Estimated by a model fitted to DFT

surrogate r²SCAN+rVV10 gives hexagonal PtSn(10-10) deposited on hexagonal Li3P(0001) (remark: this method failed a lab check: work of separation) a work of separation (WoS) of 1.05 J/m².

surrogate r²SCAN+rVV10 gives cubic YB6(110) deposited on cubic RbF(100) (remark: this method failed a lab check: work of separation) a work of separation (WoS) of 1 J/m².

surrogate r²SCAN+rVV10 gives hexagonal TiB2(10-11) deposited on tetragonal InGaAs2(112) [zincblende (110)] (remark: this method failed a lab check: work of separation) a work of separation (WoS) of 1.67 J/m².

surrogate r²SCAN+rVV10 predicts that trigonal CdAs2O6(10-11) deposited on tetragonal BAsO4(100) has a work of separation (WoS) of 0.29 J/m².

surrogate r²SCAN+rVV10 predicts that Pmn21 Ag3PSe4(010) on Fd-3m Si(111) has a work of separation (WoS) of 1.71 J/m².

surrogate r²SCAN+rVV10 gives rhombohedral KDyS2(0001) deposited on orthorhombic InVO4(010) a work of separation (WoS) of 0.65 J/m².

surrogate r²SCAN+rVV10 gives tetragonal Sn(110) deposited on cubic BaSnO3(100) (remark: this method failed a lab check: work of separation) a work of separation (WoS) of 1.33 J/m².

surrogate r²SCAN+rVV10 predicts that Fd-3m YNi2(110) on Cmcm FeAl6(100) has a work of separation (WoS) of 3.75 J/m².

surrogate r²SCAN+rVV10 predicts that the Pb(111)/TiC(001) interface (remark: this method has passed no lab check, and failed one on pairs that react) has an interfacial cleavage energy of 1.12 J/m².

surrogate r²SCAN+rVV10 gives cubic V3Sb(111) deposited on Td-WTe2(001) a work of separation (WoS) of 1.85 J/m².

surrogate r²SCAN+rVV10 predicts that orthorhombic NiSi(011) deposited on trigonal La2O2S(01-11) (remark: this method failed a lab check: work of separation) has a work of separation (WoS) of 1.49 J/m².

surrogate r²SCAN+rVV10 gives trigonal Sc2C(0001) deposited on cubic BaF2(111) (remark: this method failed a lab check: work of separation) a work of separation (WoS) of 0.92 J/m².